Surrogate-model predictions.

Crystal & Symmetry & System & Method & Surface energy [J/m2] \\
\hline
RhYBe2 & Fm-3m & (100) surface & ML-r2SCAN meta-GGA & 1.3 \\
PbNaF$_{3}$(01$\bar{1}$5) surface & R3c & - & ML-r2SCAN meta-GGA & 0.4 \\
Hf$_{3}$CdN$_{2}$(20$\bar{2}$3) surface & P6$_{3}$/mmc & - & ML-DFT-LDA & 2.1 \\
BiAs$_{2}$S$_{4}$(10$\bar{1}$) surface & P1 & - & ML-r²SCAN+rVV10 & 0.3 \\
Co$_{16}$V$_{15}$TiGe$_{12}$Si$_{4}$(100) surface & Pm & - & ML-r2SCAN meta-GGA & 2.4 \\
ZnBe$_{4}$C$_{5}$N$_{10}$(11$\bar{1}$) surface & C2 & - & ML-r²SCAN+rVV10 & 0.8 \\
germanium disulphide(001) surface & P2$_{1}$/c & - & ML-r²SCAN+rVV10 & 0.1 \\
UBiLiS$_{4}$(031) surface & Imma & - & ML-r²SCAN+rVV10 & 0.6 \\
BaNb2P2 & I4/mmm & (001) surface & ML-r2SCAN meta-GGA & 0.7 \\
Ac3Al3AsO5 & R-3c & (10-14) surface & ML-r²SCAN+rVV10 & 1.0 \\
SnFe$_{2}$ThC(131) surface & Cmcm & - & ML-r2SCAN meta-GGA & 1.4 \\
NbAlCu$_{4}$O$_{8}$(001) surface & P2$_{1}$/c & - & ML-r2SCAN meta-GGA & 1.0 \\
VNa$_{3}$Se$_{4}$(211) surface & I$\bar{4}$3m & - & ML-r2SCAN meta-GGA & 0.3 \\
Ca2Sn & C2/m & (100) surface & ML-r2SCAN meta-GGA & 0.6 \\
Ga$_{3}$BiO$_{6}$(201) surface & Pna2$_{1}$ & - & ML-r²SCAN+rVV10 & 1.2 \\
CuRhNi$_{14}$(100) surface & Amm2 & - & ML-r2SCAN meta-GGA & 2.2 \\